Surrogate-model predictions

[ML-predicted r2SCAN+rVV10] Nb5Se4(100)/Ni2In3(10-10) junction: work of separation W_sep = 0.94 J m⁻²